Surrogate-model predictions

At the ML-estimated HSE06 level, the 1NN complex of the Fe interstitial with a vacancy on the Al sublattice in wurtzite AlN shows an energy gain upon v_Al(-3) + Fe_i(+1) → v_Al–Fe_i(-2) of 3.52 eV.
At the ML-predicted HSE06 level, As on O's site next to C on N's site in sinoite (Si2N2O) shows a fixed-charge binding energy (q = +1) of 1.14 eV.